Ga3AlO3 [P63/mmc] by ML-DFT-PBEsol -> shear modulus 47.4 GPa
Gd4Ni2Si2Sb [P6_3mc, No. 186] by ML-DFT-r2SCAN -> shear modulus 44.2 GPa
CsKPa2Te6 [Fm-3m, No. 225] by ML-DFT-r2SCAN -> shear modulus 18.3 GPa
MgCdFe4O8 [F-43m, No. 216] by ML-r2SCAN+U -> shear modulus 60 GPa
KBaCr4S8 [Pm] by ML-DFT-r2SCAN -> shear modulus 25.1 GPa
LiFeS2 [Pmmn] by ML-DFT-r2SCAN -> shear modulus 21.0 GPa
Na4Al3Si3O12F [P-1, No. 2] by ML-DFT-r2SCAN -> shear modulus 33.3 GPa
C23H13NO2 [P2_1/m, No. 11] by ML-r2SCAN+rVV10 -> shear modulus 6.1 GPa
Y6Ga2BTe2O7 [P-62m] by ML-DFT-r2SCAN -> shear modulus 45.3 GPa
Sc2Pt [Fd-3m, No. 227] by ML-DFT-r2SCAN -> shear modulus 38.9 GPa
Nb3ReAu2 [P2/m, No. 10] by ML-DFT-r2SCAN -> shear modulus 56 GPa
Ag7Mg7Fe3GaO3F27 [P3] by ML-DFT-r2SCAN -> shear modulus 32.8 GPa
YIn3Mo2Se3 [Pnnm] by ML-r2SCAN+rVV10 -> shear modulus 36.5 GPa
NiAs4(PO4)6 [C2/c, No. 15] by ML-r2SCAN+U -> shear modulus 35.1 GPa
SnHf4Ni2Ga [P4/mmm] by ML-DFT-r2SCAN -> shear modulus 46.8 GPa
TiNb4S4 [I-42m] by ML-DFT-r2SCAN -> shear modulus 60 GPa